Properties predicted by machine learning (not simulated directly).

| Compound | Space group | Case | Functional | Result |
|---|---|---|---|---|
| tin ditelluride | P21/c | temperature: 300 | ML-r2SCAN | mean lattice thermal conductivity with one isotope of each element at 300 K by the Boltzmann equation in r2SCAN 0.4 W/(m K) |
| Ag2Gd2SeS3 | Cm | for T = 300 K | ML-r2SCAN | isotopically pure lattice thermal conductivity 1.3 W/(m K) |
| Gd3CdAlS7 | P63 | at 300 K | ML-r2SCAN | isotopically pure lattice thermal conductivity 1.4 W/(m K) |
| FeIn2Se4 | I-42m | at 300 K | ML-r2SCAN+rVV10 | isotopically pure lattice thermal conductivity 6 W/(m K) |
| Ce2Sb4S9 | Cm | for T = 300 K | ML-r2SCAN | isotopically pure lattice thermal conductivity 0.8 W/(m K) |
| GaZn2AgSe4 | Cm | - | ML-r2SCAN+rVV10 | mean lattice thermal conductivity with one isotope of each element at 300 K by the Boltzmann equation in r2SCAN 1.7 W/(m K) |
| TiCu2Na2Se4 | P42/mcm | for T = 300 K | ML-r2SCAN | isotopically pure lattice thermal conductivity 1.1 W/(m K) |
| CeRa2O4 | R3 | temperature: 300 | ML-r2SCAN | mean lattice thermal conductivity with one isotope of each element at 300 K by the Boltzmann equation in r2SCAN 1.9 W/(m K) |
| CdBa2SiP6 | P-4m2 | - | ML-r2SCAN+rVV10 | mean lattice thermal conductivity with one isotope of each element at 300 K by the Boltzmann equation in r2SCAN 1.9 W/(m K) |
| RbLiO | P4/nmm | for T = 300 K | ML-r2SCAN | isotopically pure lattice thermal conductivity 2.6 W/(m K) |
| PtSe2 | P-3m1 | temperature: 300 | ML-r2SCAN+rVV10 | mean lattice thermal conductivity with one isotope of each element at 300 K by the Boltzmann equation in r2SCAN 43 W/(m K) |
| PtCuKS3 | P-31m | - | ML-r2SCAN+rVV10 | mean lattice thermal conductivity with one isotope of each element at 300 K by the Boltzmann equation in r2SCAN 5 W/(m K) |
| PdCs2S | P63/mmc | temperature: 300 | ML-r2SCAN | mean lattice thermal conductivity with one isotope of each element at 300 K by the Boltzmann equation in r2SCAN 1.0 W/(m K) |
| BeSrAs2O7 | P321 | for T = 300 K | ML-r2SCAN | isotopically pure lattice thermal conductivity 2.3 W/(m K) |
| Y5P3S3 | P-1 | - | ML-r2SCAN+rVV10 | mean lattice thermal conductivity with one isotope of each element at 300 K by the Boltzmann equation in r2SCAN 9 W/(m K) |
| WCs2Se2S2 | Pnma | - | ML-r2SCAN | mean lattice thermal conductivity with one isotope of each element at 300 K by the Boltzmann equation in r2SCAN 0.4 W/(m K) |
| MgZnSi2As4 | P-1 | - | ML-r2SCAN+rVV10 | mean lattice thermal conductivity with one isotope of each element at 300 K by the Boltzmann equation in r2SCAN 12 W/(m K) |
| Bi2SrSe4 | Cccm | for T = 300 K | ML-r2SCAN+rVV10 | isotopically pure lattice thermal conductivity 1.1 W/(m K) |
| Al4Se3S3 | Cm | temperature: 300 | ML-r2SCAN+rVV10 | mean lattice thermal conductivity with one isotope of each element at 300 K by the Boltzmann equation in r2SCAN 8 W/(m K) |
| Na2Si3P3 | C2/m | - | ML-r2SCAN | mean lattice thermal conductivity with one isotope of each element at 300 K by the Boltzmann equation in r2SCAN 1.8 W/(m K) |
| thulium vanadate | I41/a | - | ML-r2SCAN | mean lattice thermal conductivity with one isotope of each element at 300 K by the Boltzmann equation in r2SCAN 7 W/(m K) |
| WTa3Nd24O48 | P3m1 | temperature: 300 | ML-r2SCAN | mean lattice thermal conductivity with one isotope of each element at 300 K by the Boltzmann equation in r2SCAN 2.5 W/(m K) |
| Cu2MgGeSe4 | I-42m | - | ML-r2SCAN | mean lattice thermal conductivity with one isotope of each element at 300 K by the Boltzmann equation in r2SCAN 5 W/(m K) |
| AlGaIn2P4 | Pc | for T = 300 K | ML-r2SCAN | isotopically pure lattice thermal conductivity 31 W/(m K) |